Estimated by a model fitted to DFT

Task: estimate the surrogate r2SCAN+rVV10 result for Ta3N5(110)/Ta2O5(110).
Answer: work of separation 1.41 J m⁻²

Task: estimate the surrogate r2SCAN+rVV10 result for Pnma NaMgF3(010) on Pnma Sr2Ge(001).
Answer: work of separation 0.59 J m⁻²

Task: estimate the surrogate r2SCAN+rVV10 result for Zr9S2(001)/ThSe(100).
Answer: work of separation 1.86 J m⁻²

Q: What does surrogate r2SCAN+rVV10 give for Ti2Se(100)/MgCu2(110)?
A: The work of separation is 2.88 J m⁻².

Q: What does surrogate r2SCAN+rVV10 give for Ta(100)/Ag(111)?
A: The work of separation is 2.87 J m⁻².

Q: What does surrogate r2SCAN+rVV10 give for LaS(100)/PtGeSe(010) (remark: this method failed a lab check: work of separation)?
A: The work of separation is 1.81 J m⁻².

Task: estimate the surrogate r2SCAN+rVV10 result for Pnma Ru2Si(001) on Fm-3m Au(111).
Answer: work of separation 2.71 J m⁻²

Task: estimate the surrogate r2SCAN+rVV10 result for P63/mmc Tc(0001) on P3121 GaAsO4(0001) (remark: this method failed a lab check: work of separation).
Answer: work of separation 1.99 J m⁻²